Output of a DFT surrogate for possibly hypothetical materials

Within ML-r2SCAN+rVV10, CaPa2Se6 (space group C2/m) is found to have a hole mass of 1.23 m_e.
Within ML-r2SCAN+rVV10, C12H16B2Sc (space group No. 2) is found to have a hole mass of 7.9 m_e.
Within ML-r2SCAN+U+rVV10, K2TlUCl6 (space group No. 12) is found to have a hole mass of 26.8 m_e.
DyMoB4 (space group No. 55) was studied in ML-r2SCAN, where its hole mass equals 0.42 m_e.